Values estimated by a neural network for real and hypothetical materials (not first-principles results)

According to ML-r2SCAN+rVV10, Pu$_3$ZrAg$_2$Pb$_3$Cl$_{24}$ in P1 has a mean atomic volume of 29 A^3/atom.

At the ML-r2SCAN level, Ca$_2$ZrO$_4$ in Pbam shows an estimated electronic band gap E$_g$ with SOC included of 4.3 eV.

At the ML-r2SCAN+U level, Ca$_2$MnIrO$_5$ in Pnma shows a stiffness coefficient c$_{12}$ of 98 GPa.

According to ML-r2SCAN+rVV10 with HSE06 band edges, P-3m1 Ag2BaS2(0001) on Fm-3m CsF(100) has a conduction band offset ΔE$_c$ (positive if lower in CsF) of -2.6 eV.

At the ML-r2SCAN+rVV10 level, Li$_2$SnO$_3$ (lithium stannate) in C2/m shows an energy difference between the first and second conduction bands of 2.8 eV.

According to ML-r2SCAN, Y$_3$FeAg in I4/mmm has a maximum Drude plasma frequency of 3.1 eV.

According to ML-r2SCAN+rVV10 shifted to the HSE06 gap, MgSc2Te4 in P2/m has a birefringence Δn at long wavelengths of 0.26.

According to ML-r2SCAN, ordered BaSn$_{0.75}$Ge$_{0.25}$Te$_{0.5}$S$_{1.5}$ in P2$_1$ has an energy-harvesting figure of merit FOM_max of 0.5 GPa.